Estimates from a network trained on simulations for possibly hypothetical materials (not simulated directly).

trigonal MgO6SiTe [P-31c] | ML-r²SCAN | ΘD from the first moment of the phonon DOS 905 K
tetragonal CoErO4 [I41/a] | ML-r2SCAN+U | ΘD from the first moment of the phonon DOS 708 K
CaSe [Fm-3m] | ML-r2SCAN+rVV10 | ΘD from the first moment of the phonon DOS 297 K
rhombohedral LaRhO3 (lanthanum rhodate) [R3c] | ML-r²SCAN | ΘD from the first moment of the phonon DOS 601 K
orthorhombic B3Ca2Co2 [Cmmm] | ML-r²SCAN | ΘD from the first moment of the phonon DOS 677 K
tetragonal Cl5IMoTl2 [I4mm] | ML-r2SCAN+U+rVV10 | ΘD from the first moment of the phonon DOS 249 K
ZnF2 [P42/mnm] | ML-r²SCAN | ΘD from the first moment of the phonon DOS 492 K
triclinic ordered YAlCd0.5Hg0.5Se4 [P1] | ML-r2SCAN+rVV10 | ΘD from the first moment of the phonon DOS 296 K
orthorhombic As3O12SrY3 [Imma] | ML-r2SCAN+U | ΘD from the first moment of the phonon DOS 689 K
Ni2ZnIrO6 [I4/m] | ML-r²SCAN | ΘD from the first moment of the phonon DOS 676 K
rhombohedral IrO12Sc6 [R-3] | ML-r²SCAN | ΘD from the first moment of the phonon DOS 718 K
hexagonal CrS8Ta4 [P63/mmc] | ML-r²SCAN | ΘD from the first moment of the phonon DOS 491 K
tetragonal AsClO5RbV [P4/nmm] | ML-r²SCAN | ΘD from the first moment of the phonon DOS 683 K
monoclinic FLa4Na5O16Si4 [P21/c] | ML-r²SCAN | ΘD from the first moment of the phonon DOS 709 K
Fe2ScTaO6 [R3] | ML-r2SCAN+U | ΘD from the first moment of the phonon DOS 652 K
rhombohedral O8V3W [R-3m] | ML-r2SCAN+U+rVV10 | ΘD from the first moment of the phonon DOS 757 K